Estimates, from a fitted model

For each compound: ML-estimated Debye temperature [K]; ML-estimated Hill shear modulus [GPa]
CaCuSb$_{2}$ is 229 22.7
LaSr$_{0.85}$Ba$_{0.15}$NiO$_{4}$ is 391 63
Hf$_{4}$Mn$_{2}$O is 270 73
Nb$_{2.22}$Al$_{1.78}$ is 464 100
ClTlPt₄ is 169 34.2
C$_{2}$Ir$_{2}$Sr is 294 67
As$_{2}$FeO$_{2}$Sr$_{2}$Zn$_{2}$ is 257 40.6
Rb$_{4}$Si$_{24}$ is 449 51
F$_{6}$H$_{12}$MnO$_{6}$Sn$_{2}$ is 289 12.0
GaGeS3 is 253 20.3
DyLiS$_{2}$ (R-3m) is 311 31.7
CaCu$_{2}$Se$_{2}$SnTe$_{2}$ is 195 16.0
Sr5Ga4Bi5 is 172 21.8
LiFeGe is 352 40.9
LaNiSe$_{3}$ is 251 31.0
Al$_{5}$Rh$_{4}$ is 467 93